Approximate values: calculated results with some random noise added.

Modelling the CuAu₃(100) (Pm-3m)/SrN₂O₆(100) (Pa-3) interface (remark: this method failed a lab check: a barrier's change between two metals on one substrate) with approximate r2SCAN+rVV10 with HSE06 band edges, one finds that the hole barrier is 4.81 eV.
The approximate r2SCAN+rVV10 with HSE06 band edges functional places the hole barrier for monolayer BiOBr on 1T-TaS2 (remark: this method failed a lab check: a barrier's change between two contacts, against spectra) at 2.94 eV.
The entry for the ScCu–Ge(110) interface (remark: this method failed its lab check) records the approximate r2SCAN with HSE06 band edges hole barrier as 0.07 eV.
For the Na(111) (Im-3m)/MoSe₂(0001) (P6₃/mmc) interface (remark: this method failed a lab check: a barrier's change between two metals on one substrate), approximate r2SCAN+rVV10 with HSE06 band edges gives the hole barrier as 1.02 eV.
In approximate r2SCAN with HSE06 band edges, the hole barrier associated with the Ta₃B₄–Ga₂AsP(001) interface (remark: this method failed its lab check) is 0.38 eV.
For the VGe₂–AlP(001) interface (remark: this method failed its lab check), approximate r2SCAN with HSE06 band edges gives the hole barrier as 1.4 eV.
Q: What is the approximate r2SCAN with HSE06 band edges hole barrier for largely disordered LaNb on amorphous HfSiO4 with 2 O/nm² between them (remark: a learned potential made the glass; doubtful)? A: 5.02 eV.
[approximate r2SCAN+rVV10 with HSE06 band edges] The hole barrier for the La₂BiO₂(101) (I4/mmm)/Nb₂O₅(001) (C2/c) interface (remark: this method failed a lab check: a barrier's change between two metals on one substrate) is 4.02 eV.
Turning to CoIr on amorphous SiO2 (remark: a learned potential made the glass; doubtful), the approximate r2SCAN with HSE06 band edges hole barrier amounts to about 4.18 eV.
Going by approximate r2SCAN+rVV10 with HSE06 band edges, the hole barrier for the LiPd(10-11) (P-6m2)/SrMg₂Sb₂(0001) (P-3m1) interface (remark: this method failed a lab check: a barrier's change between two metals on one substrate) should be 1.0 eV.
The hole barrier obtained with approximate r2SCAN with HSE06 band edges for Ta on InAlAs2(110) (remark: this method failed a lab check: a barrier's change between two contacts on one III–V crystal; this method failed a lab check: a barrier's change between two nitrides or other such compounds on Si or Ge) is 0.5 eV.
Applied to the PdSn₄–GaN(000-1) interface (remark: this method failed its lab check), approximate r2SCAN with HSE06 band edges gives the hole barrier as about 1.4 eV.
For the Pd₂Ge–ZnO(000-1) interface (remark: this method failed its lab check), the hole barrier at the approximate r2SCAN with HSE06 band edges level of theory is 2.23 eV.
Result for the MoN(11-20) (P6₃mc)/Ta₂O₅(100) (C2/c) interface (remark: this method failed a lab check: a barrier's change between two metals on one substrate), approximate r2SCAN+rVV10 with HSE06 band edges level, hole barrier: about 3.25 eV.
The approximate r2SCAN with HSE06 band edges prediction for the hole barrier of the YZn₁₂–H-terminated diamond(111) interface (remark: this method failed its lab check) is 0.52 eV.
Within approximate r2SCAN with HSE06 band edges, the hole barrier for the MoPt₂Si₃–AlAs(001) interface (remark: this method failed its lab check) comes to about 0.8 eV.
